formula  space group  case  method  remark  result
Ba2BiInS5  Cmc21  interstitial Ag, in the growth that favours it most  ML-r2SCAN+rVV10 with HSE06 band edges  further charges may be stable  midgap formation energy 0.8 eV
amorphous aluminum germanium titanium silicon oxide (Al0.34Ge0.32Ti0.27Si0.07O1.83)  -  -  ML-r2SCAN  a learned potential made the glass  ε_s 10
Rh (111) on a TaSi2 (11−21) substrate  -  -  ML-r2SCAN+rVV10  this method failed a lab check  W_sep 5.1 J/m²
Ni2Y5As  I4/mcm, #140  -  ML-r2SCAN  -  elastic shear modulus 22 GPa
amorphous Ge48Ti38Si14 oxide  -  -  ML-r2SCAN+rVV10  a learned potential made the glass  elastic modulus (E) 62 GPa
arsenic in molybdenum at 600 K  -  -  ML-r2SCAN  -  free energy of solute segregation to grain boundaries -1.2 eV
a-Te-Sn (12 at.% Sn, balance Te)  -  -  ML-r2SCAN with HSE06's shift  a learned potential made the glass; this method failed a lab check  predicted Tauc optical gap 0.3 eV
single-layer ZrS3 on an AuAl2 (111) electrode  -  -  ML-r2SCAN+rVV10  -  unrelaxed work of adhesion 1.8 J/m²